Predictions of a model fitted to DFT for materials that may not exist

ML-r2SCAN+rVV10 predicts that a (210)-oriented surface of BaSr3Mn2Te6 (space group Pnma) (from the bulk band edges) has an ionization potential of 4.61 eV.
ML-r2SCAN+rVV10 predicts that Cd(0001) on top of ZnGa2O4(001) (remark: this method failed a lab check) has a separation work of 0.76 J/m2.
ML-HSE06 with spin–orbit coupling predicts that the junction between InGaP (31.25% In) and InGaP (12.5% In), strained to GaAs (001) (remark: this method failed a lab check) has a ΔEv (In0.3125Ga0.6875P relative to In0.125Ga0.875P) of -0.08 eV.
ML-r²SCAN gives PdCu3 on Ge(111) a γ_int of 0.39 J/m2.
ML-r²SCAN predicts that a Ta3Ir gate electrode on Al2O3 (remark: a learned potential made the glass; this method failed a lab check) has a gate electrode EWF of 3.94 eV.
ML-r2SCAN, quasi-harmonic to first order gives NaSmGeO4 (space group Pnma) a r²SCAN orientation-averaged coefficient of linear thermal expansion at room temperature of 9.2 10⁻⁶/K.
ML-r2SCAN with HSE06 band edges gives the point defect Al_Si in BeSiN2 (space group Pna21) (Δμ at the growth limit of lowest defect ΔHf) (remark: further charges may be stable) a defect formation enthalpy with the Fermi energy at midgap of 0.12 eV.
ML-r2SCAN+rVV10, quasi-harmonic to first order predicts that KNa2Fe3As3 (space group Cm) has a r²SCAN orientation-averaged coefficient of linear thermal expansion at room temperature of 19.5 10⁻⁶/K.
ML-r²SCAN gives MgZn5Al6 (space group Immm) a G of 28.1 GPa.
ML-r2SCAN+rVV10 gives a (111)-oriented surface of Cs2Se (space group Fm-3m) (from the bulk band edges) an ionization potential of 2.82 eV.
ML-HSE predicts that a (102)-oriented surface of Rb3Th(PO4)(P2O7) (space group P-1) (from the bulk band edges) has an ionization potential of 7.18 eV.
ML-r²SCAN gives YSc2Nb6Mo3 (space group Pmc21) an ωp of 3.28 eV.